At the ML-r2SCAN+SOC level, LiMg₆O₈Sc (space group C2/m) shows a spin splitting of the conduction band of 0.0 meV.